{"formula": "YPd2Tl", "sg": "#225", "xc": "ML-r2SCAN, quasi-harmonic to first order", "mean linear thermal expansion at 300 K by r2SCAN [10⁻⁶/K]": 19.4}
{"formula": "Bi4S", "sg": "#114", "xc": "ML-r2SCAN", "mean linear thermal expansion at 300 K [ppm/K]": 17.1}
{"formula": "Zn3Ni20P6", "sg": "Fm-3m", "xc": "ML-r2SCAN", "mean linear thermal expansion at 300 K [ppm/K]": 12.5}
{"formula": "ZnScAlO4", "sg": "#91", "xc": "ML-r2SCAN, quasi-harmonic to first order", "mean linear thermal expansion at 300 K by r2SCAN [10⁻⁶/K]": 6.6}
{"formula": "elemental bromine (Br)", "sg": "#152", "xc": "ML-r2SCAN+rVV10, quasi-harmonic to first order", "mean linear thermal expansion at 300 K by r2SCAN [10⁻⁶/K]": 29.4}
{"formula": "Ca3Hf6Zr2Nb4C9", "sg": "C2/m", "xc": "ML-r2SCAN, quasi-harmonic to first order", "mean linear thermal expansion at 300 K by r2SCAN [10⁻⁶/K]": 5.9}
{"formula": "CaRhO3", "sg": "#55", "xc": "ML-r2SCAN", "mean linear thermal expansion at 300 K [ppm/K]": 8.1}
{"formula": "B2HfO5", "sg": "#63", "xc": "ML-r2SCAN, quasi-harmonic to first order", "mean linear thermal expansion at 300 K by r2SCAN [10⁻⁶/K]": 3.0}